formula	space group	theory	result
K2Ag2HgPbCl8	P1, #1	ML-r2SCAN+rVV10	valence-band hole effective mass 1.57 m0
CsCoGeO4	Pna21	ML-r2SCAN+U	valence-band hole effective mass 10.2 m0
Sr3LiNb2Ni2PO13	P-3m1, #164	ML-r2SCAN+U	valence-band hole effective mass 3.12 m0
Li2CoZrF8	I-4, #82	ML-r²SCAN	valence-band hole effective mass 45 m0
Li2SiTe2Se	Cmc21, #36	ML-r²SCAN	valence-band hole effective mass 0.94 m0
Mg2Cd2Te3I2	R-3, #148	ML-r²SCAN	valence-band hole effective mass 1.07 m0
Mg2CdSe3	Cc, #9	ML-r2SCAN+rVV10, averaged at 300 K	avg. m_h* 1.20 m0
CuGa2GeO6	P1	ML-r²SCAN	valence-band hole effective mass 7.5 m0
CdSiN2	Pna21, #33	ML-r2SCAN, averaged at 300 K, over all directions	avg. m_h* 1.39 m0
NdAg(SeO4)2	P-1, #2	ML-r²SCAN	valence-band hole effective mass 7.6 m0
Rb3Sc6Pa3Se2Br32	C2/c, #15	ML-r2SCAN+rVV10	valence-band hole effective mass 8.2 m0
C14H8Cl2N4O2	C2/m	ML-r2SCAN+rVV10	valence-band hole effective mass 4.8 m0
Tl2SnIBrCl2	P1, #1	ML-r2SCAN+rVV10	valence-band hole effective mass 0.47 m0
C6H18N2O6P2	P21/c	ML-r2SCAN+rVV10	valence-band hole effective mass 12.3 m0
Ba2OCl2	Ibam, #72	ML-r2SCAN, averaged at 300 K, over all directions	avg. m_h* 5.4 m0
MgAl2TeSe3	Pnma	ML-r2SCAN+rVV10	valence-band hole effective mass 1.12 m0
Ba3CrHf2O9	P31m, #157	ML-r2SCAN+U	valence-band hole effective mass 4.7 m0
calcium orthosilicate (Ca2SiO4)	Fd-3m, #227	ML-r²SCAN	valence-band hole effective mass 2.25 m0
CsRbCrH5	P1	ML-r²SCAN	valence-band hole effective mass 36 m0
La3InO6	R-3, #148	ML-r2SCAN+rVV10, averaged at 300 K	avg. m_h* 4.6 m0
CdZn2PBr3	Pm	ML-r2SCAN+rVV10	valence-band hole effective mass 0.55 m0
Mg7NiO8	P4/mmm, #123	ML-r2SCAN+U	valence-band hole effective mass 2.67 m0
Te12F28O4P2Se4	P1, #1	ML-r2SCAN+rVV10	valence-band hole effective mass 5.6 m0
K2Ag2ThTe4	C2/m, #12	ML-r2SCAN+rVV10	valence-band hole effective mass 0.66 m0